tetragonal INi [I41/amd]; ML-DFT (r2SCAN); interband ε2 at 1 eV: 7.3
orthorhombic Zr2Be2Zn [Amm2]; ML-DFT (r2SCAN); interband ε2 at 1 eV: 32.7
rhombohedral Hf18In7BiRu3Au4 [R32]; ML-DFT (r2SCAN); interband ε2 at 1 eV: 36.1
trigonal YMn2NiB5 [P-3m1]; ML-DFT (r2SCAN); interband ε2 at 1 eV: 32.3
Rh2ScGa [P4/mmm]; ML-DFT (r2SCAN); interband ε2 at 1 eV: 36.6
cubic CaLaAgGa [F-43m]; ML-DFT (r2SCAN); interband ε2 at 1 eV: 20.8
hexagonal La16Ga21Si3Rh8 [P63/mmc]; ML-DFT (r2SCAN); interband ε2 at 1 eV: 34.7
orthorhombic CeNiSn [Pnma]; ML-DFT (r2SCAN); interband ε2 at 1 eV: 26.6